Estimated by a model fitted to DFT

At the estimated r2SCAN+rVV10 level, In(101) on MgO(001) (rock salt structure) (remark: this method failed a lab check: a work of adhesion's change between two substrates) shows a work of separation (WoS) of 0.4 J m⁻².
According to estimated r2SCAN+rVV10, CuS2(110) [Pa-3] deposited on B13C2(01-12) [R-3m] has a work of interfacial separation of 2.67 J m⁻².
According to estimated r2SCAN+rVV10, CuCl(110) [F-43m] deposited on CdSe(110) [F-43m] has a work of interfacial separation of 0.32 J m⁻².
At the estimated r2SCAN+rVV10 level, FeNi3(110) [Pm-3m] deposited on Pt2Si(112) [I4/mmm] shows a work of interfacial separation of 3.59 J m⁻².
According to estimated r2SCAN+rVV10, V2GaC(0001) [P6_3/mmc] deposited on InSe(0001) [P6_3/mmc] (remark: this method failed a lab check: work of separation) has a work of interfacial separation of 2.15 J m⁻².
According to estimated r2SCAN+rVV10, CuBSe2(110) [I-42d] deposited on Li2Se(111) [Fm-3m] has a work of interfacial separation of 0.3 J m⁻².
At the estimated r2SCAN+rVV10 level, W2B(001) [I4/mcm] deposited on Sr4As2O(001) [I4/mmm] (remark: this method failed a lab check: work of separation) shows a work of interfacial separation of 1.47 J m⁻².
At the estimated r2SCAN+rVV10 level, CaZrO3(010) [Pnma] deposited on ZrO2(001) [P4_2/nmc] shows a work of interfacial separation of 1.81 J m⁻².
According to estimated r2SCAN+rVV10, Pm-3m ScRh3(100) on Fm-3m NdTe(100) has a work of interfacial separation of 2.95 J m⁻².
According to estimated r2SCAN+rVV10, Zn(0001) on a sinoite-structured Si2N2O(110) substrate (remark: this method failed its lab check) has a work of separation (WoS) of 1.21 J m⁻².
At the estimated r2SCAN+rVV10 level, CuSe2(010) [Pnnm] deposited on LiOH(001) [P4/nmm] (remark: this method failed a lab check: work of separation) shows a work of interfacial separation of 0.19 J m⁻².
According to estimated r2SCAN+rVV10, NaH(100) [Fm-3m] deposited on LiB3O5(100) [Pna2_1] has a work of interfacial separation of 0.46 J m⁻².
At the estimated r2SCAN+rVV10 level, TiSi2(001) [Cmcm] deposited on PdGe(111) [Pnma] shows a work of interfacial separation of 2.84 J m⁻².
At the estimated r2SCAN+rVV10 level, Fddd TiGe2(111) on Pmc21 ScAlN2(110) [wurtzite (10-10)] (remark: this method failed a lab check: work of separation) shows a work of interfacial separation of 1.44 J m⁻².
According to estimated r2SCAN+rVV10, Pnma CoB(210) on I41/a BaWO4(001) (remark: this method failed a lab check: work of separation) has a work of interfacial separation of 0.66 J m⁻².
At the estimated r2SCAN+rVV10 level, Ir4Si5(001) [P2_1/m] deposited on B6P(0001) [R-3m] (remark: this method failed a lab check: work of separation) shows a work of interfacial separation of 3.74 J m⁻².
According to estimated r2SCAN+rVV10, LaGa2(10-11) [P6/mmm] deposited on SrMg(110) [Pm-3m] has a work of interfacial separation of 1.51 J m⁻².
At the estimated r2SCAN+rVV10 level, HoTe(100) [Fm-3m] deposited on KCl(110) [Fm-3m] (remark: this method failed a lab check: work of separation) shows a work of interfacial separation of 0.35 J m⁻².
According to estimated r2SCAN+rVV10, Pm-3m MgAg(111) on Pm-3m SrTiO3(100) (remark: this method failed a lab check: work of separation) has a work of interfacial separation of 1.73 J m⁻².
At the estimated r2SCAN+rVV10 level, SrGa4(112) [I4/mmm] deposited on Na3OCl(100) [Pm-3m] (remark: this method failed a lab check: work of separation) shows a work of interfacial separation of 1.25 J m⁻².
At the estimated r2SCAN+rVV10 level, Y5Si3(0001) [P6_3/mcm] deposited on Cr2AlC(0001) [P6_3/mmc] shows a work of interfacial separation of 3.62 J m⁻².
According to estimated r2SCAN+rVV10, Mo3B2(110) [P4/mbm] deposited on GaSb(110) [F-43m] (remark: this method failed a lab check: work of separation) has a work of interfacial separation of 2.69 J m⁻².
According to estimated r2SCAN+rVV10, La(111) [Fm-3m] deposited on HfGe2(001) [Cmcm] has a work of interfacial separation of 2.53 J m⁻².
At the estimated r2SCAN+rVV10 level, Fddd Ag2SeO4(011) on Pnma LaYO3(001) shows a work of interfacial separation of 1.52 J m⁻².